Rough figures, taken from calculations and perturbed at random.

The approximate r²SCAN (Ansatz, on VASP's structure, k points: 4) number for the shift of the electron barrier of silicon contacted by amorphous Ni<sub>0.50</sub>Si<sub>0.50</sub> (sample 3) with P in place of Si at site 1 of plane 2 (4 neighboring Si atoms) is about -0.55 eV.
Approximate r²SCAN (VASP, unrelaxed, k points: 3) shift of the electron barrier for wide model 5 of the a-Ti<sub>0.50</sub>Si<sub>0.50</sub>/Si interface with P_Si in plane 4 (site 7, 4 Si in the first shell): -0.50 eV.
Next is Sn for Si in plane 3 (site 3, with 4 Si as neighbours) at a contact of amorphous Ni0.50Si0.50 on Si, sample 4, where approximate r²SCAN (VASP, relaxed) puts the shift of the electron barrier at about 0.01 eV.
If approximate HSE06 + spin-orbit coupling is used for germanium contacted by amorphous Ti<sub>0.50</sub>Ge<sub>0.50</sub> (sample 2) with Sn in place of Ge at site 1 of plane 3 (4 neighboring Ge atoms), the resulting shift of the electron barrier is -0.01 eV.
With the approximate HSE06 + spin-orbit coupling functional, the shift of the electron barrier for In_Si at the a-Ti<sub>0.62</sub>(Si,Ge)0.38/Si<sub>0.5</sub>Ge<sub>0.5</sub> contact (sample 3, plane 1, site 1, neighbors: 3 Ti, 2 Ge, 1 Si) works out to -0.23 eV.
Property: shift of the electron barrier; system: Se for Si in plane 4 (site 2, with 3 Ge and 1 Si as neighbours) at a contact of amorphous Ti0.33(Si,Ge)0.67 on Si0.5Ge0.5, sample 4; approximate r²SCAN (VASP, relaxed) value: about -0.58 eV.
In the case of P for Si in plane 5 (site 1, with 4 Si as neighbours) at a contact of amorphous Co0.50Si0.50 on Si, sample 1, the shift of the electron barrier from approximate r²SCAN (Ansatz, unrelaxed, k points: 4) is -0.60 eV.
We consider As for Ge in plane 2 (site 2, with 4 Ge as neighbours) at a contact of amorphous Ti0.50Ge0.50 on Ge, sample 1, for which the approximate r²SCAN (Ansatz, unrelaxed) shift of the electron barrier is -0.3 eV.
In approximate r²SCAN (VASP, unrelaxed), the shift of the electron barrier associated with S_Si in the film at the a-Ti<sub>0.50</sub>Si<sub>0.50</sub>/Si interface (wide sample 3, site 1, coordination: 2 Ti, 3 Si) is 0.02 eV.
This section concerns the S dopant occupying void site 3, surrounded by 1 Ti and 4 Si atoms, in the film of amorphous-Ti<sub>0.50</sub>Si<sub>0.50</sub>-on-Si contact sample 6, whose shift of the electron barrier in approximate HSE06 + spin-orbit coupling is -0.05 eV.
[approximate r²SCAN (VASP, relaxed)] The shift of the electron barrier for substitutional P on Si site 1 (4 Si neighbors) in layer 4 of the a-Ni<sub>0.50</sub>(Si,Ge)0.50/Si<sub>0.5</sub>Ge<sub>0.5</sub> contact (sample 3) is -0.5 eV.
What does approximate r²SCAN (VASP, relaxed) give for the shift of the electron barrier of the C_Si defect coordinated to 2 Ge and 2 Si at site 2 in plane 4 of Si<sub>0.5</sub>Ge<sub>0.5</sub>/a-Ti<sub>0.62</sub>(Si,Ge)0.38 junction sample 1? about 0.12 eV.
Within the approximate r²SCAN (VASP, relaxed) approximation, the shift of the electron barrier for silicon contacted by amorphous Ti<sub>0.33</sub>Si<sub>0.67</sub> (sample 2) with Ga in place of Si at site 4 of plane 3 (4 neighboring Si atoms) takes the value about 0.5 eV.
Our approximate HSE06 (VASP, unrelaxed, k points: 2) estimate of the shift of the electron barrier for the P-for-Si substitution in layer 1 of a-Ti<sub>0.50</sub>Si<sub>0.50</sub>/Si interface sample 11 (site 3, NN: 6 Ti + 2 Si) is 0.03 eV.
We report the approximate r²SCAN (VASP, relaxed) shift of the electron barrier for a substitutional phosphorus dopant at the amorphous-Ti<sub>0.50</sub>Si<sub>0.50</sub>-on-Si contact (wide sample 6, atomic layer 1, Si site 5, neighbouring atoms: 1 Ti and 4 Si) as about -0.01 eV.
The approximate HSE06 + spin-orbit coupling value of the shift of the electron barrier for arsenic incorporated in the film on the silicon site surrounded by 4 cobalt and 2 silicon atoms (site 2) in sample 1 of silicon contacted with amorphous Co<sub>0.50</sub>Si<sub>0.50</sub> is about 0.02 eV.
For silicon contacted by amorphous Ni<sub>0.50</sub>Si<sub>0.50</sub> (sample 4) with Al in place of Si at site 3 of plane 2 (4 neighboring Si atoms), the shift of the electron barrier at the approximate r²SCAN (Ansatz, on VASP's structure, k points: 4) level of theory is about 0.3 eV.
Question: For the In dopant occupying void site 2, surrounded by 1 Mo and 7 Si atoms, in the film of amorphous-Mo<sub>0.33</sub>Si<sub>0.67</sub>-on-Si contact sample 3, what is the shift of the electron barrier in approximate HSE06 + spin-orbit coupling? Answer: -0.03 eV.
